SnCdCs2Se4 (I-4) by ML-r²SCAN => bulk modulus B0 19.1 GPa